Within ML-r2SCAN meta-GGA, ZrSc10Ag (C2/m) is found to have a resistivity–mean free path product along the best axis of 24 ×10⁻¹⁶ Ω m².
Within ML-r2SCAN meta-GGA, SrMn2Ga2 intermetallic (I4/mmm, No. 139) is found to have a density of electronic states at εF of 0.36 per eV per atom.
Cr8Fe2Ru5Rh5 (P4/mmm) was studied in ML-r2SCAN meta-GGA, where its average imaginary part of the interband relative permittivity (800–2500 nm) equals 68.
Lu3Sb2PAu3 (R-3) was studied in ML-r²SCAN+rVV10, where its 13 component of the elastic stiffness tensor in Voigt notation equals 68 GPa.